Estimated by a model fitted to DFT

crystal  functional  remark  work of separation per unit area [J/m²]
P6/mmm NbAu2(10-10) on Fm-3m Pd(111)  ML-r2SCAN+rVV10  -  5.14
C2/m CuAl(001) on P4/nmm SrHCl(001)  ML-r2SCAN+rVV10  this method failed a lab check: work of separation  0.45
Ru(10-10) (P6_3/mmc)/Dy2O2Te(101) (I4/mmm) junction  ML-r2SCAN+rVV10  this method failed a lab check: work of separation  1.81
GaAs(100) (F-43m)/SrZnF4(001) (I4_1/a) junction  ML-r2SCAN+rVV10  -  0.93